Estimates for ideal, clean interfaces

formula, method, remark, work of separation [J/m²]
hexagonal Ti2GaC(0001)/hexagonal K3Bi(10-10), ML-estimated r2SCAN+rVV10, this method failed a lab check: work of separation, 1.08
Tl(0001)–TiO2(101) (rutile type) interface, ML-estimated r2SCAN+rVV10, this method failed a lab check: a work of adhesion's change between two substrates, 0.56
orthorhombic V3B4(110)/tetragonal TaRu(111), ML-estimated r2SCAN+rVV10, -, 4.64
hexagonal NbB2(0001)/cubic NiAl(110), ML-estimated r2SCAN+rVV10, -, 4.39
tetragonal IrO2(100)/rhombohedral Sb2Te3(0001), ML-estimated r2SCAN+rVV10, this method failed a lab check: work of separation, 0.73
Cmcm NiB(010) on Cmcm CrB(111), ML-estimated r2SCAN+rVV10, -, 3.08
tetragonal YSi2(101)/tetragonal CsAgO(110), ML-estimated r2SCAN+rVV10, this method failed a lab check: work of separation, 1.06
tetragonal Hf2Ge(112)/hexagonal Ta2AlC(0001), ML-estimated r2SCAN+rVV10, -, 4.55
cubic NiSi2(111)/orthorhombic HfSi(001), ML-estimated r2SCAN+rVV10, -, 2.88
tetragonal RuO2(110)/cubic ScB12(110), ML-estimated r2SCAN+rVV10, -, 3.83
cubic LuRh2(110)/tetragonal Pd4Se(100), ML-estimated r2SCAN+rVV10, -, 3.81
P-3m1 HfS2(0001) on Pa-3 MgSe2(110), ML-estimated r2SCAN+rVV10, -, 0.24
Pm-3m YB6(110) on I-42d CuInS2(101), ML-estimated r2SCAN+rVV10, this method failed a lab check: work of separation, 1.63
Pm-3m LaPb3(110) on Fm-3m TiN(100), ML-estimated r2SCAN+rVV10, -, 0.98
orthorhombic SnS(100)/orthorhombic Si2N2O(110), ML-estimated r2SCAN+rVV10, -, 0.8
Ag(001)–α-MoB-type WB(110) interface, ML-estimated r2SCAN+rVV10, "this method has passed no lab check, and failed one on pairs that react", 2.18